Estimates, from a fitted model

compound | ML-estimated formation enthalpy [eV per atom]
EuBr3: -2.03
Be₀.₂₇Sr₀.₇₃O: -3.07
Hf2Ni7: -0.49
Eu₂Ge₂S₇: -1.22
Cs5Br2N: -1.07
Al₂H₈Sr (P-3m1, No. 164): -0.25
CaZr: 0.04
FeN₅O₁₄: -0.42
H₂O₂Sr: -2.01
Al₂Cs₂Se₅: -1.27
Se2Ag3: -0.11
K2ZnH4: -0.31
GeW: -0.01
Ge₁.₀₁Te₀.₉₆Se₀.₀₄: -0.22
C₃Na₄O₈: -1.88
Li₂SnF₆ (lithium hexafluorostannate): -2.99